Neural-network predictions for known or invented materials (not first-principles results).

formula	space group	functional	result
C₈H₁₂O₄S	P2₁	ML-r2SCAN+rVV10 shifted to the HSE06 gap	refractive index at 589 nm 1.68
CsF(100) on InF₃(011̄2)	-	ML-r2SCAN+rVV10	interfacial dipole -0.45 eV
Al1 Co3 Ga2	P3̄m1	ML-r2SCAN	interband ε_2 at 2 eV 17.2
Cu2 Ga1 In1 S2 Se2	C2	ML-r2SCAN	max. e31,f (clamped film) 0.137 C/m²
Au1 Br5 Rb2	I4mm	ML-r2SCAN+rVV10	estimated minimum direct energy gap 0.80 eV
Zr4NiGa	I422	ML-r2SCAN	CIELAB lightness L* 79.7
Al4 Ba2 In3 O2	I4/mmm	ML-r2SCAN+rVV10	mass density 5.12 g cm⁻³
Ag4 Ca1 Cd1 F4 Se4 Sr2	P4mm	ML-r2SCAN	vibrational Helmholtz energy A_vib at 50 K 25.4 meV/atom
Cu1 Ga2 Ru1	P4/mmm	ML-r2SCAN	interband ε_2 at 5 eV 10.7
Mo3 Nb3 Pd2 Po2	Fm3̄m	ML-r2SCAN	imaginary part of the dielectric function at 633 nm 29.5
Ir1 La1 S8 Sb2	Pm	ML-r2SCAN+rVV10	pressure coefficient of the band gap dE_g/dP -15 meV/GPa
Ge4 Sr3	Cmmm	ML-r2SCAN	mass density 4.79 g cm⁻³
Sc4CCl2F6	P2/c	ML-r2SCAN+rVV10 shifted to the HSE06 gap	Abbe number V_d 12.8
Ag5 Na5 Ni1 S4 Te4 V1	I222	ML-r2SCAN+U and HSE06	highest piezoelectric d constant for shear deformation 21.5 pC/N
Ga5 Mn1 Rh6	Cmmm	ML-r2SCAN	electronic DOS g(E_F) 0.186 per eV per atom
Al1 Ba2 S5 Zr1	Cmc2₁	ML-r2SCAN	Pugh ratio (K/G) 1.93